Machine-learning estimates, not calculations

surrogate r2SCAN+rVV10 gives the MnAs (10-10) (P6_3/mmc)/CeO2 (110) (Fm-3m) interface (remark: this method failed a lab check: work of separation) a work of separation (WoS) of 1.4 J m-2.
surrogate r2SCAN+rVV10 gives the Co2B (110) (I4/mcm)/Y3Ge5 (010) (Fdd2) interface a work of separation (WoS) of 3.32 J m-2.
surrogate r2SCAN+rVV10 predicts that the Cu (110) (Fm-3m)/Cs2Se3 (110) (Cmc2_1) interface (remark: this method failed a lab check: work of separation) has a work of separation (WoS) of 1.06 J m-2.
surrogate r2SCAN+rVV10 gives Pnma SrNbO3(010) on Fd-3m LaMg2(100) a work of separation (WoS) of 1.88 J m-2.
surrogate r2SCAN+rVV10 predicts that the ScAs (100) (Fm-3m)/HoS (100) (Fm-3m) interface has a work of separation (WoS) of 1.71 J m-2.
surrogate r2SCAN+rVV10 gives the Si2N2O (110) (Cmc2_1)/AlGaN2 (010) (Pmc2_1) [wurtzite (10-10)] interface a work of separation (WoS) of 1.77 J m-2.
surrogate r2SCAN+rVV10 predicts that P63/mmc C(0001) on Cmcm CaAg(111) has a work of separation (WoS) of 0.52 J m-2.
surrogate r2SCAN+rVV10 gives the Hf2S (0001) (P6_3/mmc)/TaAs2 (20-1) (C2/m) interface a work of separation (WoS) of 3.96 J m-2.
surrogate r2SCAN+rVV10 predicts that Cmc21 MoP2(010) on Fm-3m Al(100) has a work of separation (WoS) of 1.66 J m-2.
surrogate r2SCAN+rVV10 gives P-3m1 Sc2C(01-11) on Pm-3m SrHg(100) a work of separation (WoS) of 1.51 J m-2.
surrogate r2SCAN+rVV10 gives the ScPt (110) (Pm-3m)/MgSiAs2 (110) (I-42d) interface (remark: this method failed a lab check: work of separation) a work of separation (WoS) of 1.65 J m-2.
surrogate r2SCAN+rVV10 gives the RuAl (100) (Pm-3m)/RbTmS2 (10-14) (R-3m) interface (remark: this method failed a lab check: work of separation) a work of separation (WoS) of 2.08 J m-2.
surrogate r2SCAN+rVV10 gives Ni(001) on SrVO3(110) (cubic perovskite structure) (remark: this method has passed no lab check, and failed one on pairs that react) an interfacial cleavage energy of 1.81 J m-2.
surrogate r2SCAN+rVV10 gives the Rb3AuO (110) (Pm-3m)/ZnSiAs2 (110) (I-42d) interface a work of separation (WoS) of 0.39 J m-2.
surrogate r2SCAN+rVV10 gives the Ru2Si (001) (Pnma)/WC (10-10) (P-6m2) interface a work of separation (WoS) of 4.42 J m-2.
surrogate r2SCAN+rVV10 predicts that the ZrN (100) (Fm-3m)/Si (110) (Fd-3m) interface (remark: this method failed a lab check: work of separation) has a work of separation (WoS) of 2.06 J m-2.